# Output of a DFT surrogate for real and hypothetical materials

ML-DFT-r2SCAN run on Sn2InBa8 (C2/m) finished: ρ(300 K) = 194 uOhm cm
ML-DFT-r2SCAN run on Ru2Sn3Rh9Ho3 (P-62m) finished: ρ(300 K) = 73 uOhm cm
ML-DFT-r2SCAN run on Au4Ir5La (P4/m) finished: ρ(300 K) = 44.3 uOhm cm
ML-DFT-r2SCAN run on WLiN2 (P6_3/mmc) finished: ρ(300 K) = 85 uOhm cm
ML-PBEsol + spin-orbit coupling run on InSb2 (P-3m1) finished: ρ(300 K) = 20.7 uOhm cm
ML-DFT-r2SCAN run on IrDySi3 (I4mm) finished: ρ(300 K) = 26.6 uOhm cm
ML-DFT-PBEsol run on Sm2MgGe2 (P4/mbm) finished: ρ(300 K) = 42.8 uOhm cm
ML-DFT-r2SCAN run on La4NdO (Cmcm) finished: ρ(300 K) = 114 uOhm cm
ML-DFT-r2SCAN run on TiZr2B4N (R-3m) finished: ρ(300 K) = 12.1 uOhm cm
ML-DFT-PBEsol run on InY3N2 (P6_3/mmc) finished: ρ(300 K) = 30.4 uOhm cm
ML-DFT-r2SCAN run on Lu4Fe10Ir6Pt5Rh (Cmcm) finished: ρ(300 K) = 49 uOhm cm
ML-DFT-PBEsol run on Ni5Ge2S3 (C2/m) finished: ρ(300 K) = 42.7 uOhm cm
ML-DFT-r2SCAN run on Ga2La8Si (C2/m) finished: ρ(300 K) = 202 uOhm cm
ML-DFT-r2SCAN run on Au5Pd6S (P2/m) finished: ρ(300 K) = 15.8 uOhm cm
ML-DFT-r2SCAN run on Ca4Mg6ZnSn3 (Pm) finished: ρ(300 K) = 53 uOhm cm
ML-DFT-r2SCAN run on AuCo2Te4 (Fd-3m) finished: ρ(300 K) = 65 uOhm cm
ML-DFT-r2SCAN run on Pd2Ni7Zn3Y6 (P-4) finished: ρ(300 K) = 50 uOhm cm
ML-DFT-r2SCAN run on C15 Laves phase Pt2Ba finished: ρ(300 K) = 30.1 uOhm cm
ML-DFT-r2SCAN run on VTi4LiN4 (Imm2) finished: ρ(300 K) = 49 uOhm cm
ML-DFT-r2SCAN run on MnCrSi4 (P4/mmm) finished: ρ(300 K) = 39.9 uOhm cm
ML-DFT-r2SCAN run on Ce2PSe (R-3m) finished: ρ(300 K) = 29.3 uOhm cm
ML-DFT-r2SCAN run on Nb12Y (I4/mmm) finished: ρ(300 K) = 84 uOhm cm
ML-DFT-r2SCAN run on Sr2LaInO (P4/mmm) finished: ρ(300 K) = 53 uOhm cm
ML-DFT-r2SCAN run on BiPd3 (Pmma) finished: ρ(300 K) = 29.5 uOhm cm